Machine-learning estimates, not calculations

alpha-quartz O₂Si [No. 154], phosphorus–sodium defect pair (P_Si–Naᵢ)
functional: ML-estimated HSE06
binding energy of the complex ((P_Si-Naᵢ) (q = -2) from P_Si (q = -1) + Naᵢ (q = -1), > 0 is attractive): 0.53 eV

zinc-blende AsGa [No. 216], magnesium–nickel defect pair (Mg_Ga–Niᵢ)
functional: ML-HSE06
remark: shallow levels aren't counted
(-/0) level's depth below the conduction band minimum: 0.8 eV